compound	space group	functional	average volume per atom [Å3/atom]
CaSb6S4	R3m	ML-r²SCAN	29